These calculated values have been blurred a little, so none is exact

approximate HSE06 predicts that the Li_Ga-Mn_Ga pair in wurtzite GaN (P63mc) has a pair binding energy (Li_Ga(-1) + Mn_Ga(+1) → Li_Ga–Mn_Ga(0)) of 1.66 eV.
approximate HSE06 predicts that substitutional C on the N site next to the N monovacancy in wurtzite AlN has a +1/0 level below the conduction band minimum of 3.83 eV.
approximate HSE06 gives a nearest-neighbor pair of a F_i interstitial and a carbon interstitial in silicon (remark: at or just beyond a band edge in HSE06) a position of the +2/0 level above the VBM of 0.25 eV.
approximate HSE06 predicts that Ti on Hf's site next to Y on Hf's site in monoclinic HfO2 has a -1/-2 level relative to the VBM of 4.61 eV.